# Estimates from a network trained on simulations (not first-principles results)

## a-In0.57Zn0.29Sn0.08Zr0.06O1.425
ML-DFT (r2SCAN) results
remark: a learned potential made the glass
static dielectric constant: 16.1

## a-Si0.69Y0.2La0.11O1.845
ML-DFT (r2SCAN) results
remark: a learned potential made the glass
static dielectric constant: 8.3

## a-Ti0.46W0.31Si0.12Zr0.11O2.31
ML-DFT (r2SCAN) results
remark: a learned potential made the glass
static dielectric constant: 15.5

## a-Si0.31In0.27Ga0.23Zn0.19O1.56
ML-DFT (r2SCAN) results
remark: a learned potential made the glass
static dielectric constant: 10.0

## amorphous Si46Ge28Zr16Ni10 oxide
ML-DFT (r2SCAN) results
remark: a learned potential made the glass
static dielectric constant: 6.49

## a-Ag20In19S52Sb9
ML-DFT (r2SCAN) results
remark: a learned potential made the glass
static dielectric constant: 18.6

## a-W0.57Y0.27Si0.16O2.435
ML-DFT (r2SCAN) results
remark: a learned potential made the glass
static dielectric constant: 10.1

## amorphous Si69B28P3 oxide
ML-DFT (r2SCAN) results
remark: a learned potential made the glass
static dielectric constant: 3.67